{"formula": "MgScHfN3", "sg": "P3112", "case": "neutral N vacancy, N-rich", "xc": "ML-DFT (r2SCAN)", "E_f [eV]": 3.69}
{"formula": "Sr10As2Se7", "sg": "P-1, #2", "case": "neutral point defect Va_Se, Se-rich limit", "xc": "ML-DFT (r2SCAN)", "E_f [eV]": 5.02}
{"formula": "Zr2Pb2C", "sg": "P-3m1, #164", "case": "neutral point defect Va_Pb, Pb-rich limit", "xc": "ML-DFT (r2SCAN)", "E_f [eV]": 0.85}
{"formula": "LaAs2", "sg": "Pbam", "case": "neutral As vacancy, As-rich", "xc": "ML-r²SCAN+rVV10", "E_f [eV]": 1.39}
{"formula": "carbon diselenide (CSe2)", "sg": "I-42d, #122", "case": "neutral point defect Va_C, C-rich limit", "xc": "ML-DFT (r2SCAN)", "E_f [eV]": 0.08}
{"formula": "Mg3Si2O6(OH)2·2H2O", "sg": "Cc, #9", "case": "neutral point defect Va_O, O-rich limit", "xc": "ML-DFT (r2SCAN)", "E_f [eV]": 4.08}
{"formula": "Al4SiC2", "sg": "Cmcm, #63", "case": "neutral point defect Va_C, C-rich limit", "xc": "ML-DFT (r2SCAN)", "E_f [eV]": 2.11}
{"formula": "Ti4C2As", "sg": "Cmcm, #63", "case": "neutral point defect Va_As, As-rich limit", "xc": "ML-DFT (r2SCAN)", "E_f [eV]": 3.76}